Surrogate-model predictions

wurtzite AlN, one N atom in an interstitial position paired with one Be atom in an interstitial position at nearest-neighbour distance by ML-estimated HSE06 (remark: shallow levels aren't counted) => transition level above valence band (+3/+2) 0.18 eV
bulk 2H-WS2, Zn_W-F_i complex by ML-estimated HSE06 (remark: shallow levels aren't counted) => transition level for -2/-3 relative to the VBM 1.23 eV
TiO2 (space group I41/amd), migration of interstitial W, anatase, charge +3 by ML-HSE06 => migration energy 1.96 eV
baddeleyite-type HfO2, Fe on Hf's site next to interstitial N by ML-HSE06 => neutral complex dissociation energy 2.48 eV